Surrogate-model predictions

crystal  theory  remark  work of separation [J/m²]
Pa-3 PdSb2(100) on Im-3m V(100)  ML-estimated r2SCAN+rVV10  -  2.93
Co(0001)/B-terminated MgB2(10−14) (aluminium diboride structure) interface  ML-estimated r2SCAN+rVV10  this method has passed no lab check, and failed one on pairs that react  2.96
I4/mmm WSi2(001) on top of Cmcm CaPtO3(001)  ML-estimated r2SCAN+rVV10  this method failed a lab check: work of separation  2.01
Pm-3m Sc3InN(100) on Pm-3m RuAl(100)  ML-estimated r2SCAN+rVV10  -  4.28
I4/mcm CoSn2(100) on C2/m GaTe(20-1)  ML-estimated r2SCAN+rVV10  this method failed a lab check: work of separation  0.36
C2221 Y3TaO7(100) on top of Pnnm CaCl2(010)  ML-estimated r2SCAN+rVV10  -  0.68
I4/mmm In(001) on top of P63/mcm Hf5Ge3(0001)  ML-estimated r2SCAN+rVV10  -  2.39
Fm-3m TiN(100) on top of F-43m NbRuSb(110)  ML-estimated r2SCAN+rVV10  this method failed a lab check: work of separation  1.74